Estimates for ideal, clean interfaces

Fm-3m YSb(100) deposited on I-42m Cu$_2$HgSiTe$_4$(001) by ML-predicted r²SCAN+rVV10 (remark: this method failed a lab check: work of separation) → work of separation 1.04 J/m²
P6/mmm YCo5(10-10) on Pm-3m PbTiO3(100) by ML-predicted r²SCAN+rVV10 (remark: this method failed a lab check: work of separation) → work of separation 2.37 J/m²
Cmcm SrSn(010) on Fm-3m LaMg3(110) by ML-predicted r²SCAN+rVV10 → work of separation 0.93 J/m²
P6$_3$/mmc Ru$_2$B$_3$(10-12) deposited on P6$_3$/mmc RhTe(10-11) by ML-predicted r²SCAN+rVV10 → work of separation 3.34 J/m²
C2/m Pt$_3$Si(10-1) deposited on Im-3m Fe(110) by ML-predicted r²SCAN+rVV10 → work of separation 3.97 J/m²
P6$_3$/mmc Ho(0001) deposited on Pmmn TaNi$_3$(010) by ML-predicted r²SCAN+rVV10 → work of separation 4.33 J/m²
Pnnm InS(100) deposited on F-43m AlAs(110) by ML-predicted r²SCAN+rVV10 → work of separation 0.99 J/m²
I4$_1$/amd TbVO$_4$(100) deposited on P4$_2$/nmc ZrO$_2$(101) by ML-predicted r²SCAN+rVV10 → work of separation 1.38 J/m²
Pm-3m TiRu(110) deposited on Pnma YF$_3$(010) by ML-predicted r²SCAN+rVV10 (remark: this method failed a lab check: work of separation) → work of separation 1.17 J/m²
I4/m Ba$_2$CaWO$_6$(101) deposited on P-3m1 SnSe$_2$(0001) by ML-predicted r²SCAN+rVV10 → work of separation 0.51 J/m²
Fd-3m LaRh$_2$(110) deposited on Fm-3m Mg$_2$Sn(110) by ML-predicted r²SCAN+rVV10 (remark: this method failed a lab check: work of separation) → work of separation 2.39 J/m²
Fm-3m Pt(111) deposited on Pm-3m YbIn(111) by ML-predicted r²SCAN+rVV10 → work of separation 3.46 J/m²
Pnnm Pd$_2$B(110) deposited on Pm-3m CoGa(110) by ML-predicted r²SCAN+rVV10 → work of separation 2.59 J/m²
P63/mmc Ti2GaC(0001) on P6/mmm YGa2(10-11) by ML-predicted r²SCAN+rVV10 → work of separation 3.32 J/m²
R32 Ni$_3$S$_2$(10-11) deposited on Pnma Sb$_2$Se$_3$(100) by ML-predicted r²SCAN+rVV10 (remark: this method failed a lab check: work of separation) → work of separation 0.56 J/m²
Fm-3m RbI(110) deposited on Pmc2$_1$ AlGaN$_2$(010) [wurtzite (10-10)] by ML-predicted r²SCAN+rVV10 → work of separation 0.53 J/m²
Fm-3m SnTe(111) deposited on P6$_3$/mmc BaAgP(11-20) by ML-predicted r²SCAN+rVV10 → work of separation 1.02 J/m²
Pnma YScO$_3$(001) deposited on Pnma CaH$_2$(011) by ML-predicted r²SCAN+rVV10 → work of separation 1.58 J/m²
interface between Ca(111) and Si-terminated FeSi-structured CoSi(111) by ML-predicted r²SCAN+rVV10 (remark: this method has passed no lab check, and failed one on pairs that react) → work of separation 2.61 J/m²
Cmcm FeAl6(001) on Pm-3m ZrRu(110) by ML-predicted r²SCAN+rVV10 → work of separation 3.54 J/m²
Fm-3m Rh(110) deposited on I4/mmm Ba$_2$ZnN$_2$(101) by ML-predicted r²SCAN+rVV10 (remark: this method failed a lab check: work of separation) → work of separation 2 J/m²
interface between AgMg(110) and ZrO$_2$(−111) (baddeleyite type) by ML-predicted r²SCAN+rVV10 (remark: this method failed a lab check: a work of adhesion's change between two substrates) → work of separation 0.82 J/m²
Fm-3m LaSe(100) deposited on Fm-3m TaN(100) by ML-predicted r²SCAN+rVV10 → work of separation 1.22 J/m²
Pmmn TaNi$_3$(010) deposited on P6$_3$/mmc MoTe$_2$(0001) by ML-predicted r²SCAN+rVV10 (remark: this method failed a lab check: work of separation) → work of separation 1.81 J/m²
I4/mcm TlInTe2(110) on Pbcn CaB2O4(001) by ML-predicted r²SCAN+rVV10 → work of separation 0.26 J/m²
I4/mcm CuAl$_2$(101) deposited on Pm-3m AuZn(111) by ML-predicted r²SCAN+rVV10 → work of separation 2.35 J/m²
P-3m1 CaZn$_2$P$_2$(10-11) deposited on Cmc2$_1$ Cs$_2$S$_3$(010) by ML-predicted r²SCAN+rVV10 → work of separation 0.4 J/m²
interface between Rh(001) and MnP-structured PtSi(111) by ML-predicted r²SCAN+rVV10 (remark: this method has passed no lab check, and failed one on pairs that react) → work of separation 4.29 J/m²
P63/mmc AuSn(0001) on R-3m RbDyO2(10-14) by ML-predicted r²SCAN+rVV10 (remark: this method failed a lab check: work of separation) → work of separation 0.86 J/m²
Fd-3m ZnGa$_2$O$_4$(110) deposited on F-43m AlSb(110) by ML-predicted r²SCAN+rVV10 → work of separation 1.56 J/m²
P63/m Nb3S4(11-20) on Fm-3m HfC(100) by ML-predicted r²SCAN+rVV10 → work of separation 1.24 J/m²
R-3m NaInSe$_2$(10-14) deposited on Pnma SrHfO$_3$(010) by ML-predicted r²SCAN+rVV10 → work of separation 1.12 J/m²